Surrogate-model predictions

estimated r²SCAN+rVV10 run on fluorite-type PrH2(110) grown on AlB2-type YSi2(10-11) finished: work of separation (WoS) = 1.5 J/m2
estimated r²SCAN+rVV10 run on antifluorite Ir2P(111) grown on cubic Ir(111) finished: work of separation (WoS) = 4.19 J/m2
estimated r²SCAN+rVV10 run on β-Ta2N(11-2-1) grown on tetragonal CoSn2(110) finished: work of separation (WoS) = 2.52 J/m2
estimated r²SCAN+rVV10 run on R-3m Ti5Al2C3(0001) on I41/amd NbBO4(100) (remark: this method failed a lab check: work of separation) finished: work of separation (WoS) = 3.63 J/m2
estimated r²SCAN+rVV10 run on cubic ScPt(110) grown on hexagonal Zr5Ge3(10-10) finished: work of separation (WoS) = 3.2 J/m2
estimated r²SCAN+rVV10 run on orthorhombic ScGe(010) grown on stannite Cu2CdSnTe4(001) (remark: this method failed a lab check: work of separation) finished: work of separation (WoS) = 1.33 J/m2
estimated r²SCAN+rVV10 run on hexagonal Ru(10-11) grown on Mn5Si3-type Y5Si3(10-10) finished: work of separation (WoS) = 4.62 J/m2
estimated r²SCAN+rVV10 run on Pm-3m ScPt3(100) on I4/mmm K2MgH4(001) (remark: this method failed a lab check: work of separation) finished: work of separation (WoS) = 1.33 J/m2
estimated r²SCAN+rVV10 run on γ′-Cu3Al(021) grown on fcc Au(100) finished: work of separation (WoS) = 2.76 J/m2
estimated r²SCAN+rVV10 run on orthorhombic TlAgTe(100) grown on SnSe(100) (Pnma) finished: work of separation (WoS) = 0.39 J/m2
estimated r²SCAN+rVV10 run on tetragonal Nb5Te4(100) grown on orthorhombic ZnGeN2(010) (remark: this method failed a lab check: work of separation) finished: work of separation (WoS) = 0.38 J/m2
estimated r²SCAN+rVV10 run on hexagonal TiB2(10-11) grown on hexagonal Mg(10-11) finished: work of separation (WoS) = 2.17 J/m2